{"compound": "F₁₂NiP₄", "space_group": "I4̄3m", "method": "ML-HSE06", "estimated bandgap [eV]": 6.3}